Values estimated by a neural network for real and hypothetical materials (not simulated directly):

compound  space group  system  functional  remark  (+1/0) level relative to the valence band maximum [eV]
HfW2O8  P213  interstitial O  ML-r2SCAN with HSE06 band edges  further charges may be stable  1.96
CdBeSn₂As₄  I-4, tetragonal  vacant arsenic site (VAs)  ML-r2SCAN+rVV10 with HSE06 band edges  further charges may be stable  0.13
MgCd₂S₃  Imm2, orthorhombic  aluminum-on-magnesium substitution (AlMg)  ML-r2SCAN+rVV10 with HSE06 band edges  further charges may be stable  2.76
TlTaS₃  Pnma, orthorhombic  fluorine-on-sulfur substitution (FS)  ML-r2SCAN with HSE06 band edges  further charges may be stable  1.07
Li₃AcO₃  P2₁/c, monoclinic  vacant oxygen site (VO)  ML-DD-RSH-CAM  further charges may be stable  4.96
Na4CoAuO5  Cmcm  I on O's site  ML-r2SCAN with HSE06 band edges  further charges may be stable  1.88
Cs₂C₂O₄  P2₁/c, monoclinic  fluorine-on-oxygen substitution (FO)  ML-HSE06 hybrid DFT  further charges may be stable  2.81
Cu2O  Pn-3m  Mg on Cu's site  ML-r2SCAN with HSE06 band edges  further charges may be stable  1.66